Surrogate-model predictions for materials that may not exist (not simulated directly):

| Compound | Space group | Functional | Hole polaron binding [meV] |
|---|---|---|---|
| Ca2Al2SiO7 | P-421m | ML-r2SCAN | 443 |
| orthorhombic cesium dysprosium zinc selenide (CsDyZnSe₃) | Cmcm, no. 63 | ML-r2SCAN+rVV10 and r2SCAN | 49 |
| orthorhombic Mg₄PoTeSe₂ | Pmn2₁, no. 31 | ML-r2SCAN+rVV10 and r2SCAN | 48 |
| rhombohedral potassium rubidium lanthanum selenide (K₇RbLa₈Se₁₆) | R3̄m, no. 166 | ML-r2SCAN+rVV10 and r2SCAN | 81 |
| rhombohedral Si₂Sn₇Ge₅ | R3̄, no. 148 | ML-r2SCAN | 0.52 |
| rhombohedral titanium iron arsenide (Ti₂Fe₃As₂) | R3m, no. 160 | ML-r2SCAN | 14.0 |
| monoclinic CuGaMg₂BaTe₄Se₃ | C2/c, no. 15 | ML-r2SCAN | 26.8 |
| monoclinic Bi₄Te₃S₃ | Cm, no. 8 | ML-r2SCAN+rVV10 and r2SCAN | 13.9 |
| monoclinic sodium palladium gold selenide (Na₃Pd₂AuSe₄) | Cm, no. 8 | ML-r2SCAN | 22.8 |
| orthorhombic Ba₅Te₄S | Immm, no. 71 | ML-r2SCAN+rVV10 and r2SCAN | 45 |
| monoclinic thallium niobium oxide (TlNbO₄) | P2/c, no. 13 | ML-r2SCAN | 192 |
| cubic titanium ruthenium selenide (TiRuSe) | F4̄3m, no. 216 | ML-r2SCAN | 16.3 |
| monoclinic Ba₂GeTe₂Cd₂ | P2₁/m, no. 11 | ML-r2SCAN+rVV10 and r2SCAN | 17.7 |
| monoclinic CdNa₂Ge₂S₆ | Cc, no. 9 | ML-r2SCAN | 85 |
| rhombohedral copper magnesium sulfide (Cu₂Mg₃S₄) | R3̄m, no. 166 | ML-r2SCAN | 78 |
| tetragonal SnZn₂SiP₄ | I4̄, no. 82 | ML-r2SCAN | 9.2 |